Surrogate-model predictions for possibly hypothetical materials (not simulated directly):

tetragonal Cu4SrSeTe2 (P4/mmm)
functional: ML-DFT-r2SCAN
conduction-band effective mass: 0.28 m₀

monoclinic copper diarsenate (C2/m)
functional: ML-evGW0
predicted band gap: 3.74 eV

ZnCdSi2Ag4Se8 (Aem2), (001) surface
functional: ML-r2SCAN+rVV10
ionization potential (IP): 5.45 eV

tetragonal Sr4As2S (I-42d)
functional: ML-r2SCAN+rVV10
hole effective mass: 0.79 m₀

hexagonal ZnAgSr (P-6m2)
functional: ML-DFT-r2SCAN
plasma frequency ωp: 5.71 eV

Ni(111) deposited on ZnWO4(010) (wolframite type)
functional: ML-r2SCAN+rVV10 with HSE06 band edges
n-type Schottky barrier height: 0.63 eV

La2Si2O7 (P21/c), at 300 K
functional: ML-DFT-r2SCAN
lattice thermal conductivity κ_pure of isotopically pure material: 1.44 W/(m K)

tetragonal CdAgPS4 (I-4)
functional: ML-r2SCAN+rVV10
formation energy: -0.41 eV per atom

triclinic Bi4HgGa6La(001) slab (P-1)
functional: ML-DFT-r2SCAN
E_surf: 0.28 J m⁻²

rhombohedral NbGaBa2O6(13-41) slab (R-3)
functional: ML-DFT-r2SCAN
ionization potential (IP): 5.30 eV

monoclinic Fe2CeSb3 (P2_1/m)
functional: ML-DFT-HSE06
predicted band gap: 0.00 eV

orthorhombic AlCu2Zr2(112) slab (Immm)
functional: ML-RPBE
adsorption energy of NH2 calculated with the RPBE functional: -1.14 eV

Mo5Si3 in contact with Ge(001)
functional: ML-r2SCAN with HSE06 band edges
remark: this method failed a lab check
n-type Schottky barrier height: 0.62 eV

Ni14Si19 (R-3c), neutral Si vacancy, Si-rich
functional: ML-DFT-r2SCAN
defect formation energy: 0.69 eV

Ti3Pt deposited on amorphous SiO2
functional: ML-DFT-r2SCAN
remark: a learned potential made the glass
unrelaxed W_sep: 2.79 J m⁻²

amorphous Ni49Si36B15 oxide
functional: ML-r2SCAN+rVV10
remark: a learned potential made the glass
energy of formation: -2.39 eV per atom

tetragonal TaNaN2(110) slab (P4/nmm)
functional: ML-r2SCAN+rVV10
ionization potential (IP): 4.28 eV

orthorhombic Sc2MnSi5Ni4Ge5 (Amm2)
functional: ML-DFT-r2SCAN
plasma frequency ωp: 2.80 eV

cubic TiSi15C16 (I-43m)
functional: ML-DFT-r2SCAN
modulus of rigidity: 179 GPa

HfN(100) contact to monolayer MoSe2
functional: ML-r2SCAN+rVV10 with HSE06 band edges
remark: this method failed a lab check
n-type Schottky barrier height: 0.45 eV

InSn2Bi (P4/mmm)
functional: ML-r2SCAN+rVV10
predicted band gap: 0.00 eV

monoclinic TiK2PoS2 (C2/m)
functional: ML-r2SCAN+rVV10
predicted band gap: 0.89 eV

rhombohedral CuNI (R-3m)
functional: ML-r2SCAN+D4
modulus of rigidity: 9.3 GPa

monoclinic GaBe2GeSiN5 (P2_1)
functional: ML-DFT-r2SCAN
predicted band gap: 4.50 eV